Estimated by a model fitted to DFT

According to ML-predicted r²SCAN+rVV10, Fm-3m Co2FeAl(110) on I-42d ZnGeAs2(110) (remark: this method failed a lab check: work of separation) has a work of separation of 2.4 J/m².